Approximate values: calculated results with some random noise added.

Within approximate HSE06, the migration barrier (along [0 0 1]) for Ni migration by the interstitial mechanism in TiO2 (P42/mnm, rutile, charge +2, unpaired electrons: 2) (remark: By the program's test, r2SCAN's top is a crossing of two electronic states, and not a smooth saddle) comes to 0.7 eV.
For the migration barrier (in all three dimensions) of ruthenium interstitial migration in wurtzite ZnO (P6_3mc, q=+3, unpaired electrons: 1) (remark: The search reached its limit of time before it had tried every likely hop, so a lower path is likelier than usual), approximate HSE06 yields 1.98 eV.
Evaluating the migration barrier (in all three dimensions) for Mn migration by the vacancy mechanism in ZrN (Fm-3m, rock-salt, on Zr's site, paired with a vacancy of Zr) (remark: The lowest form has the vacancy as far from the guest as the definition allows, so they may repel, and be kept together only by the definition) with approximate r²SCAN gives 3.5 eV.
With the approximate r²SCAN functional, the migration barrier (in all three dimensions) for germanium interstitial migration in rhombohedral LiTaO3 (R3c, q=+4) works out to about 2.85 eV.
Approximate r²SCAN | nitrogen interstitial migration in zinc-blende AlAs (F-43m, q=0, unpaired electrons: 1) | migration barrier (in all three dimensions) | 1.0 eV
Entry for antimony interstitial migration in rutile GeO2 (P4_2/mnm, q=+3): approximate r²SCAN migration barrier (in all three dimensions) = 3.08 eV.
System: migration of the Sb_As–V_As pair in zinc-blende AlAs (F-43m, q=-1); functional: approximate HSE06; migration barrier (in all three dimensions): 2.77 eV.
What does approximate HSE06 give for the migration barrier (in all three dimensions) of platinum interstitial migration in ordered zinc-blende InGaAs2 (P-4m2, q=0)? about 0.77 eV.
The approximate r²SCAN result for the migration barrier (along [0 0 1]) of N migration by the vacancy mechanism in HfO2 (Pca21, polar orthorhombic, on O's site, paired with a vacancy of O, charge -1) (remark: The program warned of excitonic_instability at the lowest form or on the highest hop, so an electronic state may not be the lowest; At the highest saddle the closed shell isn't the lowest electronic state; If the spin changes on the way, to 2 unpaired electrons, the barrier in HSE06 could be as low as 3.03 eV) is 2.7 eV.
At the approximate r²SCAN level, the migration barrier (within the (1 0 0) plane) for palladium interstitial migration in monoclinic HfO2 (P2_1/c, q=0) is about 2.57 eV.
For Cl migration by the interstitial mechanism in GaAs (F-43m, zinc-blende, charge -1), the approximate HSE06 migration barrier (in all three dimensions) is 0.45 eV.
For the migration barrier (in all three dimensions) for migration of the Cl_O–V_O pair in bixbyite Y2O3 (Ia-3, q=+3), the approximate HSE06 value is about 2.07 eV.
Using approximate HSE06, we find that the migration barrier (in all three dimensions) for nickel interstitial migration in rhombohedral LaAlO3 (R-3c, q=+1, unpaired electrons: 1) is 1.88 eV.
[approximate r²SCAN] The migration barrier (within the (0 0 1) plane) for potassium interstitial migration in wurtzite GaN (P6_3mc, q=+1) is about 0.51 eV.
Based on approximate r²SCAN, the migration barrier (in all three dimensions) for migration of the Mn_Ta–V_Ta pair in rock-salt TaC (Fm-3m) (remark: The lowest form has the vacancy as far from the guest as the definition allows, so they may repel, and be kept together only by the definition) is estimated at 4.65 eV.
The approximate r²SCAN data give the migration barrier (in all three dimensions) for hafnium interstitial migration in garnet Y3Al5O12 (Ia-3d, q=+4) (remark: r2SCAN's barrier changed by -0.31 eV from the smaller supercell to the larger, so it may not be converged in the cell's size; In r2SCAN a form with the displaced host atom further from the guest, or the host further rearranged, lies up to 0.2 eV below the lowest compact form) as about 2.17 eV.
